Predictions of a model fitted to DFT for known or invented materials (not simulated directly):

[ML-HSE] ScOBr [Pmmn], Br on O's site (remark: further charges may be stable): (1+/0) donor level above the valence band = 3.77 eV
[ML-r2SCAN+rVV10 with HSE06 band edges] BePt3S4 [P4_2/mmc], Mn_Be center (remark: further charges may be stable): (1+/0) donor level above the valence band = 0.33 eV
[ML-r2SCAN with HSE06 band edges] CaBi2O4 [C2/c], W on Ca's site (remark: further charges may be stable): (1+/0) donor level above the valence band = 3.33 eV
[ML-DD-RSH-CAM] CuSTeY [P2_1/c], v_S center (remark: further charges may be stable): (1+/0) donor level above the valence band = 0.68 eV
[ML-HSE] KCu2NbSe4 [Ama2], Ba on K's site (remark: further charges may be stable): (1+/0) donor level above the valence band = 1.81 eV
[ML-r2SCAN+rVV10 with HSE06 band edges] Ca2SiSe4 [Pnma], La on Ca's site (remark: further charges may be stable): (1+/0) donor level above the valence band = 2.82 eV
[ML-DD-RSH-CAM] WSeS (tungsten sulfoselenide) [P6_3mc], Se_W center (remark: further charges may be stable): (1+/0) donor level above the valence band = 0.05 eV
[ML-r2SCAN with HSE06 band edges] Li3TaO4 [I-43m], Ta on Li's site (remark: further charges may be stable): (1+/0) donor level above the valence band = 4.72 eV
[ML-r2SCAN+rVV10 with HSE06 band edges] PNF2 [Cmc21], O on F's site (remark: further charges may be stable): (1+/0) donor level above the valence band = 1.09 eV
[ML-HSE] CdZnSe2 [Pmn21], Al on Zn's site (remark: further charges may be stable): (1+/0) donor level above the valence band = 1.83 eV
[ML-HSE] N2SiSr [Pbca], N_i center (remark: further charges may be stable): (1+/0) donor level above the valence band = 0.88 eV
[ML-DD-RSH-CAM] F8Hf3Sn [P-1], v_F center (remark: further charges may be stable): (1+/0) donor level above the valence band = 1.13 eV
[ML-r2SCAN+rVV10 with HSE06 band edges] BaCs2Ga4Te9 [Pbam], Sb_Te center (remark: further charges may be stable): (1+/0) donor level above the valence band = 0.34 eV
[ML-r2SCAN+rVV10 with HSE06 band edges] CsNaTe [P4/nmm], Ni_Te center (remark: further charges may be stable): (1+/0) donor level above the valence band = 1.04 eV
[ML-HSE] Al7BN8 [Cm], N_i center (remark: further charges may be stable): (1+/0) donor level above the valence band = 1.80 eV
[ML-HSE] HgMg2S4Zn [I-42m], La_Hg center (remark: further charges may be stable): (1+/0) donor level above the valence band = 2.78 eV
[ML-HSE] Ag3BO3 (silver orthoborate) [R-3c], Sr_Ag center (remark: further charges may be stable): (1+/0) donor level above the valence band = 2.08 eV
[ML-r2SCAN+rVV10 with HSE06 band edges] AlAs3Sr3 [Cmce], Ti_Al center (remark: further charges may be stable): (1+/0) donor level above the valence band = 1.05 eV
[ML-r2SCAN with HSE06 band edges] Cu2O14Sr9Zn4 [C2/m], Al_Zn center (remark: further charges may be stable): (1+/0) donor level above the valence band = 3.41 eV
[ML-HSE] MoSi2 [P6222], Sb on Si's site (remark: further charges may be stable): (1+/0) donor level above the valence band = 0.49 eV
[ML-HSE] ordered Hf0.5Ti0.5O2 [I4_1/a], Nb_Hf center (remark: further charges may be stable): (1+/0) donor level above the valence band = 3.41 eV
[ML-r2SCAN with HSE06 band edges] Fe3Hf3InMg2O14 [P6_3mc], Nb_Hf center (remark: further charges may be stable): (1+/0) donor level above the valence band = 3.08 eV
[ML-HSE] zinc-blende magnesium telluride, Mn_Mg center (remark: further charges may be stable): (1+/0) donor level above the valence band = 0.01 eV
[ML-r2SCAN with HSE06 band edges] ullmannite-type BiIrSe, Np_Se center (remark: further charges may be stable): (1+/0) donor level above the valence band = 0.50 eV